Crystal	Method	Remark	Elastic modulus [GPa]
a-Si0.879C0.121:H (34 at.% H, ρ = 1.978 g/cm³)	ML-r²SCAN+rVV10	a learned potential made the glass	72
amorphous titanium lanthanum silicon tantalum oxide (La/(Ti+La+Si+Ta) = 0.31, Si/(Ti+La+Si+Ta) = 0.24, Ta/(Ti+La+Si+Ta) = 0.12)	ML-r²SCAN+rVV10	a learned potential made the glass	89
a-Ag–S (27 at.% Ag and 73 at.% S)	ML-r²SCAN+rVV10	a learned potential made the glass	27
a-Sb–Te–Se (3 at.% Sb, 83 at.% Te and 14 at.% Se)	ML-r²SCAN+rVV10	a learned potential made the glass	19
amorphous tin calcium aluminum oxide (Ca/(Sn+Ca+Al) = 0.29, Al/(Sn+Ca+Al) = 0.28)	ML-r²SCAN+rVV10	a learned potential made the glass	110
amorphous Al75Si25 oxynitride with 43% N	ML-r²SCAN+rVV10	a learned potential made the glass	188
amorphous indium gallium tin zinc oxide (Ga/(In+Ga+Sn+Zn) = 0.3, Sn/(In+Ga+Sn+Zn) = 0.12, Zn/(In+Ga+Sn+Zn) = 0.1)	ML-r²SCAN+rVV10	a learned potential made the glass	112
a-Ge–Sb–Se (26 at.% Ge, 32 at.% Sb and 42 at.% Se)	ML-r²SCAN+rVV10	a learned potential made the glass	27
a-SiON (37.6 at.% Si, 36.8 at.% O and 25.6 at.% N)	ML-r²SCAN+rVV10	a learned potential made the glass	142
W–Fe–Ta amorphous alloy (52 at.% W, 38 at.% Fe and 10 at.% Ta)	ML-DFT (r2SCAN)	a learned potential made the glass; the modulus is about 15% above a fully relaxed glass's	186
amorphous indium hafnium tin germanium oxide (Hf/(In+Hf+Sn+Ge) = 0.24, Sn/(In+Hf+Sn+Ge) = 0.13, Ge/(In+Hf+Sn+Ge) = 0.07)	ML-r²SCAN+rVV10	a learned potential made the glass	116
a-Ta–Ge–Te–Se (31 at.% Ta, 31 at.% Ge, 12 at.% Te and 26 at.% Se)	ML-r²SCAN+rVV10	a learned potential made the glass	59
a-Ga–H (63 at.% Ga and 37 at.% H, ρ = 2.067 g/cm³)	ML-r²SCAN+rVV10	a learned potential made the glass	78
amorphous titanium silicon barium bismuth oxide (Si/(Ti+Si+Ba+Bi) = 0.14, Ba/(Ti+Si+Ba+Bi) = 0.13, Bi/(Ti+Si+Ba+Bi) = 0.07)	ML-r²SCAN+rVV10	a learned potential made the glass	89
amorphous zirconium zinc titanium oxide (Zn/(Zr+Zn+Ti) = 0.25, Ti/(Zr+Zn+Ti) = 0.02)	ML-r²SCAN+rVV10	a learned potential made the glass	130
amorphous Mg62In38 oxide	ML-r²SCAN+rVV10	a learned potential made the glass	119
Fe–Cr–B amorphous alloy (71 at.% Fe, 4 at.% Cr and 25 at.% B)	ML-DFT (r2SCAN)	a learned potential made the glass; the modulus is about 15% above a fully relaxed glass's	188
amorphous Ge47Sb4Se18Te31	ML-r²SCAN+rVV10	a learned potential made the glass	30
a-SiAlYON (26.4 at.% Si, 8.9 at.% Al, 5.3 at.% Y, 29.7 at.% O and 29.7 at.% N)	ML-r²SCAN+rVV10	a learned potential made the glass	159
amorphous Sb15Zn9Te63Se13	ML-r²SCAN+rVV10	a learned potential made the glass	21
amorphous Al66Li24Sr10 oxide	ML-r²SCAN+rVV10	a learned potential made the glass	107
amorphous tantalum titanium hafnium oxide (Ti/(Ta+Ti+Hf) = 0.26, Hf/(Ta+Ti+Hf) = 0.12)	ML-r²SCAN+rVV10	a learned potential made the glass	102
amorphous zirconium silicon barium oxide (Si/(Zr+Si+Ba) = 0.17, Ba/(Zr+Si+Ba) = 0.16)	ML-r²SCAN+rVV10	a learned potential made the glass	98
amorphous strontium tantalum silicon oxide (Ta/(Sr+Ta+Si) = 0.31, Si/(Sr+Ta+Si) = 0.28)	ML-r²SCAN+rVV10	a learned potential made the glass	66